# Machine-learning estimates

- BaGa2Cl8 in P2/c: ML-r2SCAN+rVV10 electron effective mass m* 0.58 mₑ
- trigonal CsAgRhF6 (cesium silver rhodium fluoride) in P312, No. 149: ML-DFT (r2SCAN) electron effective mass m* 21.2 mₑ
- triclinic C12H22Er2O23 in P1, No. 1: ML-r2SCAN+rVV10 electron effective mass m* 9.6 mₑ
- La2YSc2As3Se12 in P-1: ML-r2SCAN+rVV10 electron effective mass m* 0.76 mₑ
- monoclinic TlCoTiS3 (thallium cobalt titanium sulfide) in P2_1/m, No. 11: ML-hybrid DFT (HSE06) electron effective mass m* 1.28 mₑ
- triclinic C17H15NO5 in P-1, No. 2: ML-r2SCAN+rVV10 electron effective mass m* 8.3 mₑ
- Ba21ZnNi15PdO39 in P-1: ML-r2SCAN+U electron effective mass m* 16.7 mₑ
- tetragonal Ca3B2S3O3 in I-4m2, No. 119: ML-DFT (r2SCAN) electron effective mass m* 0.76 mₑ
- monoclinic CrWF7 (chromium tungsten fluoride) in P2_1, No. 4: ML-r2SCAN+U electron effective mass m* 6.6 mₑ
- rhombohedral Cs2YU3O12 (cesium yttrium uranium oxide) in R-3m, No. 166: ML-DFT (r2SCAN) electron effective mass m* 24.0 mₑ
- SrCr2In3F12 in P1: ML-r2SCAN+U electron effective mass m* 2.54 mₑ
- NaK3Cu4Te2O12 in C2/m: ML-DFT (r2SCAN) electron effective mass m* 11.3 mₑ
- triclinic SrCdLaSbO6 in P-1, No. 2: ML-DFT (r2SCAN) electron effective mass m* 0.44 mₑ
- triclinic Ba6Ca11F34 (barium calcium fluoride) in P-1, No. 2: ML-DFT (r2SCAN) electron effective mass m* 0.66 mₑ
- ferroelectric (NH4)2SO4: ML-r2SCAN+rVV10 electron effective mass m* 0.56 mₑ
- rhombohedral Ca3AsN in R-3c, No. 167: ML-DFT (r2SCAN) electron effective mass m* 0.36 mₑ
- orthorhombic Mg3SiO in Imma, No. 74: ML-DFT (r2SCAN) electron effective mass m* 0.216 mₑ
- triclinic C7H9W2O4P in P-1, No. 2: ML-r2SCAN+rVV10 electron effective mass m* 6.0 mₑ
- triclinic Nb8FeCu3P24H20O16 in P1, No. 1: ML-r2SCAN+rVV10 electron effective mass m* 9.0 mₑ
- orthorhombic RbUPaBi4O12 in Imma, No. 74: ML-DFT (r2SCAN) electron effective mass m* 31 mₑ
- rhombohedral Fr2RbEuCl6 (francium rubidium europium chloride) in R-3m, No. 166: ML-r2SCAN+rVV10 electron effective mass m* 13.7 mₑ
- orthorhombic Ba3Sr9Ca4Ge8 (barium strontium calcium germanide) in Ibam, No. 72: ML-DFT (r2SCAN) electron effective mass m* 0.33 mₑ
- rhombohedral Ba3Ga(RhO3)3 in R-3, No. 148: ML-DFT (r2SCAN) electron effective mass m* 3.7 mₑ
- Cs2PdSe2 in Immm: ML-r2SCAN+rVV10 electron effective mass m* 0.89 mₑ